Q: What does ML-r2SCAN give for ULi2TeO7 (space group Ama2)?
A: The static dielectric constant is 13.

Q: What does ML-r2SCAN give for Sn3Zr4GaTe4 (space group C2/m)?
A: The enthalpy of formation is -0.8 eV atom⁻¹.

Q: What does ML-r2SCAN give for VNbAlO6 (space group P4_2nm)?
A: The estimated E_gap is 0.8 eV.

Task: estimate the ML-r2SCAN+rVV10 result for a-Ta–La–O (28.16 at.% Ta, 0.57 at.% La and 71.26 at.% O) (remark: a learned potential made the glass).
Answer: modulus of elasticity 91 GPa

Task: estimate the ML-r2SCAN result for Al2Mg3B2(010) (space group Cmmm).
Answer: surface energy γ 0.9 J/m2

Task: estimate the ML-r2SCAN+U result for CoMnMoO6 (space group P-31c) (at 300 K).
Answer: isotope-pure lattice thermal conductivity (LTC) 6 W/mK

Q: What does ML-r2SCAN give for ZnSi2O5 (space group Pc)?
A: The bulk modulus K is 33 GPa.

Task: estimate the ML-HSE06 on a learned potential's paths result for Tl vacancy (v_Tl) diffusion in Ga19TlAs20 (space group I-4) (ion charge: 2, path: the easiest).
Answer: migration energy ΔEm 2.1 eV

Task: estimate the ML-r2SCAN result for the (201) surface of Ca3MgO4 (space group Cmmm).
Answer: ionization potential (IP) 4.3 eV

Q: What does ML-r2SCAN give for the (011) surface of Sr4GeSi3 (space group Pmm2)?
A: The WF is 2.3 eV.

Q: What does ML-r2SCAN give for Sr2MgWO6 (space group Fm-3m) (temperature: 300)?
A: The average LTC at 300 K excluding isotope scattering, from r2SCAN Boltzmann transport calculations is 4 W/mK.

Task: estimate the ML-HSE06 result for In on the Cd site in ordered Mg0.25Hg0.25Cd0.5Se (space group I-42m) (remark: further charges may be stable).
Answer: (0/+) charge transition level above the VBM 1.6 eV

Task: estimate the ML-r2SCAN+rVV10 with HSE06 band edges result for Ge on a lattice site in P (elemental phosphorus) (space group Cmce) (at the allowed chemical potentials that minimize its formation energy) (remark: further charges may be stable).
Answer: ΔHf (EF = E_VBM + Eg/2) 0.5 eV

Q: What does ML-r2SCAN with HSE06 band edges give for CuGa2 on AlN(10-10) (remark: this method failed a lab check)?
A: The Schottky barrier height for electrons is 2.6 eV.

Task: estimate the ML-RPBE result for the (118) surface of Y5Pt2Ge5 (space group I4/mmm).
Answer: O adsorption energy (RPBE) -2.0 eV

Q: What does ML-r2SCAN+U give for MnNiAl2O6 (space group P2_1/c) (remark: without LO-TO splitting)?
A: The highest optical phonon frequency at Γ is 786 cm⁻¹.

Q: What does ML-r2SCAN+rVV10 with HSE06 band edges give for the rutile-structured GeO2(100)/CoAl(110) interface?
A: The Schottky barrier height for electrons is 0.1 eV.

Task: estimate the ML-r2SCAN+rVV10 result for the VN(100)–1L-PtSe2 interface.
Answer: work of adhesion W_adh for rigid separation 0.8 J/m2

Task: estimate the ML-r2SCAN with hybrid band edges result for a-P0.8Sc0.2O2.3 on a GaN substrate (remark: a learned potential made the glass; this method failed a lab check).
Answer: conduction-band offset ΔEc (P0.8Sc0.2O2.3 minus GaN) 4.6 eV

Q: What does ML-r2SCAN+U give for Ga2Ni2Ge2O9(0001) (space group P-3c1)?
A: The ionization potential (IP) is 6.1 eV.

Q: What does ML-HSE06+D3 give for RhTeI (space group R3m)?
A: The estimated E_gap is 1.3 eV.

Task: estimate the ML-r2SCAN and HSE06 result for LiCuF6 (space group R-3).
Answer: ε_inf 3.3

Q: What does ML-r2SCAN+rVV10 give for C6H3KN8O9 (space group P-1)?
A: The enthalpy of formation is -0.2 eV atom⁻¹.

Q: What does ML-HSE06 give for BaCs2SiO4(210) (space group P2_13) (from the bulk band edges)?
A: The ionization potential (IP) is 4.3 eV.